Values estimated by a neural network for real and hypothetical materials (not simulated directly):

ML-r²SCAN run on cubic TiZn3Si3W (I-43m, no. 217) finished: ε2 at 0.5 eV excluding the intraband (Drude) term = 28